{"compound": "junction between K₀.₅Na₀.₅TaO₃ and SrHf₀.₂₅Ti₀.₇₅O₃ grown on SrHf₀.₂₅Ti₀.₇₅O₃(001)", "method": "an ML model of a dielectric-dependent hybrid + spin-orbit coupling", "remark": "this method failed a lab check", "valence band offset of K₀.₅Na₀.₅TaO₃ with respect to SrHf₀.₂₅Ti₀.₇₅O₃ [eV]": -0.2}
{"compound": "junction between β-AlGaO₃ and β-Al₂O₃ grown on β-Al₀.₇₅In₀.₂₅GaO₃(010)", "method": "an ML model of a dielectric-dependent hybrid + spin-orbit coupling", "remark": "this method failed a lab check", "valence band offset of β-AlGaO₃ with respect to β-Al₂O₃ [eV]": 0.1}
{"compound": "junction between Ca₀.₅Pb₀.₅HfO₃ and BaSnO₃ grown on YAlO₃(001)", "method": "an ML model of a dielectric-dependent hybrid + spin-orbit coupling", "remark": "this method failed a lab check", "valence band offset of Ca₀.₅Pb₀.₅HfO₃ with respect to BaSnO₃ [eV]": 1.9}
{"compound": "β-Al1.25Ga0.75O3/β-Al0.75Ga1.25O3 on β-In0.25Ga1.75O3(−201)", "method": "an ML model of a dielectric-dependent hybrid + spin-orbit coupling", "remark": "this method failed a lab check", "valence band offset of β-Al₁.₂₅Ga₀.₇₅O₃ with respect to β-Al₀.₇₅Ga₁.₂₅O₃ [eV]": -0.2}
{"compound": "junction between Ca₀.₅Pb₀.₅HfO₃ and AgTaO₃ grown on Ca₀.₅Pb₀.₅HfO₃(001)", "method": "an ML model of a dielectric-dependent hybrid + spin-orbit coupling", "remark": "this method failed a lab check", "valence band offset of Ca₀.₅Pb₀.₅HfO₃ with respect to AgTaO₃ [eV]": 0.4}
{"compound": "junction between β-Al₁.₅Ga₀.₅O₃ and β-Al₁.₂₅In₀.₂₅Ga₀.₅O₃ grown on β-Al₀.₇₅Ga₁.₂₅O₃(2̄01)", "method": "an ML model of a dielectric-dependent hybrid + spin-orbit coupling", "remark": "this method failed a lab check", "valence band offset of β-Al₁.₅Ga₀.₅O₃ with respect to β-Al₁.₂₅In₀.₂₅Ga₀.₅O₃ [eV]": -0.3}
{"compound": "KTaO3/La0.5Bi0.5ScO3 on LaScO3(001)", "method": "an ML model of a dielectric-dependent hybrid + spin-orbit coupling", "remark": "this method failed a lab check", "valence band offset of KTaO₃ with respect to La₀.₅Bi₀.₅ScO₃ [eV]": -0.7}
{"compound": "junction between SrHf₀.₇₅Ti₀.₂₅O₃ and KNbO₃ grown on Sr₀.₅Pb₀.₅TiO₃(001)", "method": "an ML model of a dielectric-dependent hybrid + spin-orbit coupling", "remark": "this method failed a lab check", "valence band offset of SrHf₀.₇₅Ti₀.₂₅O₃ with respect to KNbO₃ [eV]": -0.2}
{"compound": "junction between β-Al₀.₂₅In₀.₅Ga₁.₂₅O₃ and β-Al₀.₇₅In₀.₅Ga₀.₇₅O₃ grown on β-Ga₂O₃(001)", "method": "an ML model of a dielectric-dependent hybrid + spin-orbit coupling", "remark": "this method failed a lab check", "valence band offset of β-Al₀.₂₅In₀.₅Ga₁.₂₅O₃ with respect to β-Al₀.₇₅In₀.₅Ga₀.₇₅O₃ [eV]": 0.1}
{"compound": "β-Al0.75Ga1.25O3/β-Al0.5In0.5GaO3 on β-In0.25Ga1.75O3(010)", "method": "an ML model of a dielectric-dependent hybrid + spin-orbit coupling", "remark": "this method failed a lab check", "valence band offset of β-Al₀.₇₅Ga₁.₂₅O₃ with respect to β-Al₀.₅In₀.₅GaO₃ [eV]": -0.1}
{"compound": "junction between BiAl₀.₇₅Y₀.₂₅O₃ and KTa₀.₂₅Nb₀.₇₅O₃ grown on K₀.₅Na₀.₅NbO₃(001)", "method": "an ML model of a dielectric-dependent hybrid + spin-orbit coupling", "remark": "this method failed a lab check", "valence band offset of BiAl₀.₇₅Y₀.₂₅O₃ with respect to KTa₀.₂₅Nb₀.₇₅O₃ [eV]": 0.5}
{"compound": "KNbO3/PbTi0.5Ge0.5O3 on Sr0.5Pb0.5Hf0.5Sn0.5O3(001)", "method": "an ML model of a dielectric-dependent hybrid + spin-orbit coupling", "remark": "this method failed a lab check", "valence band offset of KNbO₃ with respect to PbTi₀.₅Ge₀.₅O₃ [eV]": -0.6}
{"compound": "junction between β-Al₀.₇₅Ga₁.₂₅O₃ and β-AlGaO₃ grown on β-Al₀.₂₅Ga₁.₇₅O₃(010)", "method": "an ML model of a dielectric-dependent hybrid + spin-orbit coupling", "remark": "this method failed a lab check", "valence band offset of β-Al₀.₇₅Ga₁.₂₅O₃ with respect to β-AlGaO₃ [eV]": 0.0}
{"compound": "junction between β-Al₁.₅Ga₀.₅O₃ and β-Al₀.₇₅Ga₁.₂₅O₃ grown on β-Ga₂O₃(001)", "method": "an ML model of a dielectric-dependent hybrid + spin-orbit coupling", "remark": "this method failed a lab check", "valence band offset of β-Al₁.₅Ga₀.₅O₃ with respect to β-Al₀.₇₅Ga₁.₂₅O₃ [eV]": -0.2}
{"compound": "PbTiO3/La0.5Y0.5ScO3 on LSAT(001)", "method": "an ML model of a dielectric-dependent hybrid + spin-orbit coupling", "remark": "this method failed a lab check", "valence band offset of PbTiO₃ with respect to La₀.₅Y₀.₅ScO₃ [eV]": 1.2}
{"compound": "junction between β-AlIn₀.₂₅Ga₀.₇₅O₃ and β-AlIn₀.₅Ga₀.₅O₃ grown on β-Ga₂O₃(001)", "method": "an ML model of a dielectric-dependent hybrid + spin-orbit coupling", "remark": "this method failed a lab check", "valence band offset of β-AlIn₀.₂₅Ga₀.₇₅O₃ with respect to β-AlIn₀.₅Ga₀.₅O₃ [eV]": -0.2}